Surrogate-model predictions

Within estimated HSE06, F on the O sublattice paired with the Sc-on-Al substitution at nearest-neighbour distance in θ-Al2O3 is found to have a binding energy when E_F lies at the conduction band's bottom of 0.96 eV.
Sb occupying one Sn site as a nearest neighbour of a single Sr atom replacing Sn in rutile SnO2 was studied in ML-HSE06, where its binding energy (positive if they attract) (Sb_Sn(+1) + Sr_Sn(-2) → Sb_Sn–Sr_Sn(-1)) equals 0.97 eV.
The Cl_S-V_S complex in bulk 2H-WS2 was studied in ML-estimated HSE06, where its binding energy (positive if they attract) (between neutral defects) equals 0.69 eV.
Within ML-predicted HSE06, the S_Sb substitutional defect in the first coordination shell of Be on the Ga sublattice in zinc-blende GaSb (F-43m) is found to have an equilibrium binding energy at the conduction band's bottom of 0.32 eV.
The first-neighbour pair formed by a single Sn atom replacing Ga and substitutional F on the N site in wurtzite GaN was studied in estimated HSE06, where its binding energy for all-neutral constituents equals 1.11 eV.
Within ML-estimated HSE06, a complex of tin on the germanium site and a copper interstitial in zinc-blende SiGe (F-43m) (an ordered alloy) is found to have an energy lowering upon pairing, Sn_Ge(0) + Cu_i(+1) → Sn_Ge–Cu_i(+1) of 0.11 eV.
Within ML-estimated HSE06, a vacancy on the As site paired with interstitial K in In0.5Ga0.5As, with In and Ga in alternate (001) planes (the real alloy is mostly random) is found to have a binding energy, neutral complex from neutral partners of 0.32 eV.
Within surrogate HSE06, a Lu atom occupying a Hf site next to an O vacancy in HfO2 (Pca21) is found to have a pair binding energy (Lu_Hf(-1) + v_O(0) → Lu_Hf–v_O(-1)) of 0.03 eV.
Within surrogate HSE06, Si on the N sublattice and S at a site normally held by N on neighbouring sites in beta-Si3N4 (P63/m) is found to have a binding energy (positive if they attract) (S_N(+1) + Si_N(+1) → S_N–Si_N(+2)) of -0.42 eV.
Within ML-predicted HSE06, the Be_Sc-Mo_Sc complex in bixbyite Sc2O3 is found to have a complex binding energy, Be_Sc(-1) + Mo_Sc(-2) → Be_Sc–Mo_Sc(-3) of -0.04 eV.
A complex of Y substituting for Al and a Na interstitial in wurtzite AlN (P63mc) was studied in ML-HSE06, where its Fermi-level-dependent binding energy at the conduction band's bottom equals 0.74 eV.
Within estimated HSE06, B substituting for Ge with Sb substituting for Ge as its nearest neighbour in germanium is found to have a binding energy (Fermi level at the conduction band's bottom) of 0.34 eV.
Substitutional Mn on the Hf site paired with the V_O defect at nearest-neighbour distance in HfZrO4 (Pc) (an ordered alloy) was studied in ML-HSE06, where its E_B (neutral) equals 4.3 eV.
The Li_i defect paired with Hf occupying one In site at nearest-neighbour distance in zinc-blende InP was studied in estimated HSE06, where its binding energy with the Fermi level at the valence band's top equals -0.35 eV.
The nearest-neighbour pair of substitutional Ag on the Ga site and substitutional Ca on the Ga site in beta-Ga2O3 (C2/m) was studied in ML-HSE06, where its binding energy (positive if they attract) (Fermi level at the host's own trapped hole's level) equals 0.34 eV.
Within ML-estimated HSE06, a complex of a single Zn atom replacing Ga and the Sr_Ga substitutional defect at nearest-neighbour separation in ZB GaAs is found to have a binding energy for all-neutral constituents of 0.44 eV.
Within ML-predicted HSE06, a complex of calcium in place of one silicon atom and fluorine on the oxygen site in alpha-quartz SiO2 (P3221) is found to have a fixed-charge binding energy for Ca_Si(+1) + F_O(+1) → Ca_Si–F_O(+2) of 1.55 eV.
Within ML-HSE06, a nearest-neighbor pair of an extra, interstitial fluorine atom and strontium replacing a gallium atom in InGaZnO4 (P2/m) (an ordered alloy) is found to have an energy lowering upon pairing, Sr_Ga(0) + F_i(0) → Sr_Ga–F_i(0) of 1.19 eV.
The Lu_Sr substitutional defect adjacent to one Mg atom in place of a host Ti atom in tetragonal SrTiO3 (I4/mcm) was studied in ML-estimated HSE06, where its binding energy (positive if they attract) (Lu_Sr(+1) + Mg_Ti(0) → Lu_Sr–Mg_Ti(+1)) equals 0.09 eV.
La substituting for Ti beside F substituting for O in anatase TiO2 was studied in estimated HSE06, where its defect-pair binding energy for F_O(+1) + La_Ti(-1) → F_O–La_Ti(0) equals 0.17 eV.
The Sc_Ca substitutional defect in the first coordination shell of Te at a site normally held by F in fluorite CaF2 was studied in ML-predicted HSE06, where its binding energy (positive if they attract) (Sc_Ca(+1) + Te_F(-1) → Sc_Ca–Te_F(0)) equals 1.52 eV.
Within ML-HSE06, a missing Zn atom beside Al replacing a Zn atom in zinc-blende ZnTe is found to have a binding energy (positive if they attract) (Al_Zn(+1) + v_Zn(-2) → Al_Zn–v_Zn(-1)) of 0.72 eV.
The nearest-neighbour configuration of the N_O substitutional defect and Ca at a site normally held by Ge in quartz-type GeO2 was studied in ML-predicted HSE06, where its binding energy associated with Ca_Ge(-2) + N_O(0) → Ca_Ge–N_O(-2) equals -0.08 eV.
The 1NN complex of interstitial C with one Zr atom in place of a host B atom in cubic BAs (F-43m) was studied in estimated HSE06, where its binding energy for Zr_B(+1) + C_i(0) → Zr_B–C_i(+1) equals 0.53 eV.